# Learned estimates of DFT results for known or invented materials

Calculations on Sr8Mg40NiIr7 (Pm) with ML-r2SCAN yield an energy width ΔE of the hyperbolic window of 0.000 eV.
Calculations on Sr2ZnSbO6 (R-3) with ML-r2SCAN yield an energy width ΔE of the hyperbolic window of 0.000 eV.
With ML-r2SCAN+rVV10, we obtain for La6Te3AlS2 (R3) an energy width ΔE of the hyperbolic window of 0.000 eV.
Calculations on Ba9In9Co4Cu3Sn3Ge8 (I-4m2) with ML-r2SCAN yield an energy width ΔE of the hyperbolic window of 0.000 eV.